Estimated by a model fitted to DFT

Q: What does estimated HSE06 give for B on C's site next to Si on C's site in C (Fd-3m)?
A: The association energy for (B_C-Si_C)⁰ formed from B_C⁻¹ + Si_C⁰ + h⁺ (energy cost of separating the pair) is 0.29 eV.

Q: What does ML-estimated HSE06 give for the beryllium–chlorine complex (BeSi–ClC) in 3C-SiC?
A: The association energy for Fermi energy at the valence band edge (energy cost of separating the pair) is 2.75 eV.

Q: What does ML-HSE06 give for the antimony–yttrium complex (SbGa–YGa) in β-Ga2O3?
A: The association energy for (Sb_Ga-Y_Ga)⁰ formed from Sb_Ga⁰ + Y_Ga⁰ (energy cost of separating the pair) is 0.1 eV.

Q: What does ML-predicted HSE06 give for Nb on Ga's site next to P on As's site in CuAu-I ordered InGaAs2 (P-4m2) (an ordered alloy)?
A: The association energy for neutral pair from neutral constituents (energy cost of separating the pair) is 0.16 eV.